Within ML-r2SCAN+rVV10, Fe(110)/Ti-terminated Ti₂AlC(0001) (211 MAX structure) (remark: this method failed a lab check) is found to have a work of separation of 4.91 J/m².
SnTe₄Y₂ (P4/mmm) was studied in ML-r2SCAN+rVV10, where its bulk modulus equals 46.6 GPa.
Within ML-r2SCAN, a (011) slab of Ag₃BiS₃ (P2₁2₁2₁) (from the bulk band edges) is found to have an ionization potential of 5.52 eV.
Within an ML model of the study of adsorption in HSE06+D4 (starting from r2SCAN's structures), the (011) surface of TiMnAs2 (Pmc21) is found to have an adsorption energy of CO by HSE06+D4 of -1.33 eV.
Within ML-r2SCAN, a (211) slab of Nb₅Re₃ (Im3̄m) is found to have a work function of 3.89 eV.
Within ML-r2SCAN+rVV10, ReO3-type ScF₃(110)/cubic PbTiO₃(100) (remark: this method failed a lab check) is found to have a work of separation of 1.21 J/m².
Within ML-HSE06 + spin-orbit coupling, the In₀.₉₃₇₅Ga₀.₀₆₂₅As₀.₈₇₅Sb₀.₁₂₅–In₀.₆₈₇₅Al₀.₃₁₂₅As heterointerface on a (001) AlAs₀.₂₅Sb₀.₇₅ substrate (remark: this method failed a lab check) is found to have a hole barrier from the first layer into the second of 0.29 eV.
K2Cr3Cl2F6 (P21/c) was studied in ML-PBEsol+U, where its static dielectric constant equals 7.9.
amorphous La66Bi34 oxide was studied in ML-r2SCAN (remark: a learned potential made the glass), where its static dielectric constant equals 23.5.
A (010) slab of MoSi₂Th (Pnma) was studied in ML-r2SCAN+rVV10, where its surface energy equals 1.88 J/m².
Within ML-r2SCAN, Hf₃MnRh₃Sc (P6̄m2) is found to have a bulk modulus of 148 GPa.
a-S₀.₅₁Si₀.₃₄Ge₀.₁₅ was studied in ML-HSE06 (remark: a learned potential made the glass), where its estimated gap without tail states equals 2.75 eV.